Be2Sn2As3P (C2), Ru on P's site / ML-r²SCAN with HSE06 band edges (remark: further charges may be stable) / transition level ε(0/-1) measured from the VBM: 0.62 eV
Bi3Y9N2 (No. 164) / ML-DFT-r2SCAN / orientation-averaged linear expansion coefficient α(300 K): 12.9 ppm/°C